Rough figures, taken from calculations and perturbed at random

We ran approximate HSE06 hybrid DFT on a nearest-neighbor V_Sb–H_i pair in GaSb (remark: v_Sb–H_i(-1) can rearrange into a lower defect; v_Sb–H_i(-3) can rearrange into a lower defect; v_Sb–H_i can rearrange into a lower defect; at or just beyond a band edge in HSE06) and found that its E(3-/1-) - E_VBM is 1.1 eV.
When a nearest-neighbor C_O–Sr_Zr pair in monoclinic ZrO2 is calculated with approximate HSE06 hybrid DFT (remark: the host may rearrange around Sr_Zr(0)), the binding energy of the complex (neutral defects, positive = bound) is 4.59 eV.
When vanadium interstitial migration in ZnGaInO4 (P2/m, monoclinic) (ordered crystalline, charge state +4, unpaired electrons: 1) is calculated with approximate r2SCAN meta-GGA (remark: In r2SCAN a form with the displaced host atom further from the guest, or the host further rearranged, lies up to 0.4 eV below the lowest compact form), the migration energy along [0 1 0] is 1.12 eV.
We ran approximate r2SCAN meta-GGA on diffusion of niobium-site silicon via niobium vacancies in Nb and found that its 3D migration energy barrier E_m is 1.12 eV.
When vanadium interstitial migration in InP (charge state +3, unpaired electrons: 2) is calculated with approximate HSE06 hybrid DFT (remark: The program warned of excitonic_instability at the lowest form or on the highest hop, so an electronic state may not be the lowest), the 3D migration energy barrier E_m is 1.39 eV.
We ran approximate HSE06 hybrid DFT on Ga on Al's site next to N on O's site in θ-Al2O3 (C2/m) and found that its acceptor ionization energy (1-/0) is 2.74 eV.
We ran approximate HSE06 hybrid DFT on a nearest-neighbor C_Si–C_Si pair in 4H-SiC and found that its E(0/1+) - E_VBM is -0.2 eV.
When a nearest-neighbor C_Ga–Sc_Ga pair in GaN is calculated with approximate HSE06 hybrid DFT, the binding energy of the complex ((C_Ga-Sc_Ga)^{0} from C_Ga^{1+} + Sc_Ga^{0} + e⁻, positive = bound) is 0.96 eV.
We ran approximate HSE06 hybrid DFT on a nearest-neighbor Ge_Si–V_Si pair in beta-Si3N4 (remark: Ge_Si–v_Si can rearrange into a lower defect; v_Si can rearrange into a lower defect) and found that its binding energy of the complex ((Ge_Si-V_Si)^{0} from Ge_Si^{0} + V_Si^{0}, positive = bound) is 0.17 eV.
We ran approximate HSE06 hybrid DFT on N on O's site next to a vacancy of O in cubic Y2O3 (Ia-3) and found that its binding energy of the complex (E_F at midgap, positive = bound) is 1 eV.
When arsenic interstitial migration in AlLaO3 (R-3c, rhombohedral) (rhombohedral, charge state +3) is calculated with approximate HSE06 hybrid DFT (remark: At the highest saddle the closed shell isn't the lowest electronic state), the 3D migration energy barrier E_m is 1.69 eV.
When Al on Hf's site next to W on Hf's site in HfZrO4 (Pc) (an ordered alloy) is calculated with approximate HSE06 hybrid DFT, the binding energy of the complex (neutral defects, positive = bound) is 3.15 eV.
When oxygen interstitial migration in TiSi2 (Fddd, orthorhombic) (C54) is calculated with approximate r2SCAN meta-GGA, the migration energy along [1 0 0] is 0.98 eV.
When a nearest-neighbor Sc_Hf–Si_Hf pair in HfO2 (Pca2_1, orthorhombic) is calculated with approximate HSE06 hybrid DFT (remark: the host may rearrange around Sc_Hf–Si_Hf(+1)), the E(0/1+) - E_VBM is 0.55 eV.
When oxygen interstitial migration in Rh is calculated with approximate r2SCAN meta-GGA, the 3D migration energy barrier E_m is 1.64 eV.
We ran approximate HSE06 hybrid DFT on a nearest-neighbor C_O–C_O pair in β-Ga2O3 (C2/m, monoclinic) and found that its E(1+/2+) - E_VBM is 2.75 eV.
When Re on W's site next to a vacancy of W in 2H-WS2 (P63/mmc) is calculated with approximate HSE06 hybrid DFT (remark: Re_W–v_W(-3) may not be converged), the E(3-/2-) - E_VBM is 1.22 eV.
When a nearest-neighbor F_i–H_i pair in cubic CaF2 is calculated with approximate HSE06 hybrid DFT, the binding energy of the complex ((F_i-H_i)^{2-} from F_i^{1-} + H_i^{1-}, positive = bound) is -0.68 eV.
We ran approximate r2SCAN meta-GGA on Mn migration by the interstitial mechanism in BN (F-43m) (zinc-blende, charge +2, unpaired electrons: 1) (remark: If the spin changes on the way, to 3 unpaired electrons, the barrier in r2SCAN could be as low as 2.72 eV; If the spin changes on the way, to 3 unpaired electrons, the barrier in HSE06 could be as low as 2.59 eV) and found that its 3D migration energy barrier E_m is 3.15 eV.
We ran approximate HSE06 hybrid DFT on a nearest-neighbor Cl_O–V_O pair in cuprite Cu2O and found that its binding energy of the complex (neutral defects, positive = bound) is 0.07 eV.
When silver interstitial migration in C (Fd-3m, cubic) (diamond-cubic, charge state +1) is calculated with approximate r2SCAN meta-GGA, the 3D migration energy barrier E_m is 4.06 eV.
We ran approximate HSE06 hybrid DFT on a nearest-neighbor Hf_In–Mg_In pair in cubic In2O3 and found that its binding energy of the complex ((Hf_In-Mg_In)^{1+} from Hf_In^{1+} + Mg_In^{0}, positive = bound) is 0.34 eV.
When palladium interstitial migration in WSe2 (P6_3/mmc, hexagonal) (bulk 2H, charge state 0) is calculated with approximate r2SCAN meta-GGA, the migration barrier within the (0 0 1) plane is 0.79 eV.
When tin interstitial migration in GaP (charge state 0) is calculated with approximate r2SCAN meta-GGA, the 3D migration energy barrier E_m is 1.15 eV.